Estimates from a network trained on simulations for known or invented materials (not simulated directly):

| formula | symmetry | case | theory | lattice thermal conductivity at a grain size of 100 nm [W/(m·K)] |
|---|---|---|---|---|
| Hf2O9As2 | Cmce | calculated at 300 K | ML-DFT-r2SCAN | 2.60 |
| Ag3NbSb4Te7Se3 | P-43m | calculated at 300 K | ML-r2SCAN+rVV10 | 0.431 |
| Cs2MoO6S | Pnma | calculated at 300 K | ML-DFT-r2SCAN | 0.56 |
| Cu2MnTa2O8 | C2/c | at 300 K | ML-r2SCAN+U | 2.48 |